WIr3 deposited on diamond(100) | ML-r2SCAN with HSE06 band edges (remark: this method failed a lab check) | electron injection barrier: 4.45 eV